At the ML-r2SCAN meta-GGA level, Na2BaSc2O2P2 (P42/m) shows a K0 of 55 GPa.
At the ML-r2SCAN meta-GGA level, InTi2Se4 (Fd-3m) shows a K0 of 66 GPa.
According to ML-r2SCAN meta-GGA, Mn4Ir7Au6 (Im-3m) has a K0 of 202 GPa.
According to ML-r2SCAN meta-GGA, Sc2Zn6InPdRu3 (P21/m) has a K0 of 131 GPa.
At the ML-r2SCAN meta-GGA level, ErAg4Zn (F-43m) shows a K0 of 97 GPa.
According to ML-r2SCAN+rVV10, K2Ti3S7 (P63/m) has a K0 of 34.5 GPa.
According to ML-r2SCAN+U, Bi11VW12O48 (Cmmm) has a K0 of 150 GPa.
At the ML-r2SCAN+rVV10 level, LaScAlBO6 (Pm) shows a K0 of 191 GPa.
According to ML-r2SCAN meta-GGA, ZrTiAsP (P-6m2) has a K0 of 135 GPa.
According to ML-r2SCAN+U, AuMnVO4 (Cmcm) has a K0 of 106 GPa.
According to ML-r2SCAN meta-GGA, Cs2AgAs (Cmcm) has a K0 of 17.2 GPa.
According to ML-DFT (PBEsol), MnThN3 (Pm-3m) has a K0 of 251 GPa.
According to ML-r2SCAN meta-GGA, Mo8Mn (I4/mmm) has a K0 of 237 GPa.
At the ML-r2SCAN meta-GGA level, Cu(BF4)2 (P21/c) shows a K0 of 17.5 GPa.
At the ML-r2SCAN meta-GGA level, CaMg2AlCd2Pt2 (I-4m2) shows a K0 of 78 GPa.
At the ML-r2SCAN meta-GGA level, Sc4W5Ga4N5 (P4mm) shows a K0 of 196 GPa.
At the ML-r2SCAN meta-GGA level, CaTi3Zn3Ru4Au6 (Pm) shows a K0 of 147 GPa.
According to ML-r2SCAN meta-GGA, V3W3Ge2 (R32) has a K0 of 249 GPa.
At the ML-r2SCAN meta-GGA level, KV3O6(TeO3)2 (P63) shows a K0 of 42.6 GPa.
At the ML-r2SCAN meta-GGA level, ordered Ta0.5Nb0.5Rh (Cmmm) shows a K0 of 249 GPa.
According to ML-r2SCAN+rVV10, Zr2Se (P63/mmc) has a K0 of 118 GPa.
At the ML-r2SCAN meta-GGA level, Ni4LaC2S (P-6m2) shows a K0 of 166 GPa.
According to ML-r2SCAN+rVV10, ordered Sr0.5Ca0.5Bi (P4/mmm) has a K0 of 39.0 GPa.
At the ML-r2SCAN meta-GGA level, LiBC4O8 (Cmcm) shows a K0 of 21.2 GPa.